Crystal & Space group & Functional & Result \\
\hline
V3Fe4Cu & R-3m, no. 166 & ML-r2SCAN & G 73 GPa \\
(001) RbPa3O2N4 surface & C2/m, no. 12 & ML-r2SCAN+rVV10 & ionisation energy 1.41 eV \\
TiNb2SiMoO10 & P-1, no. 2 & ML-r2SCAN+U & bulk modulus 212 GPa \\
Li2Mg27Zn8Hf2O40 & P1, no. 1 & ML-r2SCAN & electronic part of the relative permittivity at the r²SCAN level 3.38 \\
Au11Tl & P6/mmm & ML-r2SCAN+rVV10 & estimated energy gap 0.00 eV \\
Rb2EuTa6Cl18 & R-3 & ML-r2SCAN+rVV10 & formation energy from the elements -1.83 eV atom⁻¹ \\
Mg5NiCu6 & Immm & ML-r2SCAN & plasma energy ħω_p 6.56 eV \\
(001) FrAc2YTe5 surface & Pm, no. 6 & ML-r2SCAN & ionisation energy 2.75 eV \\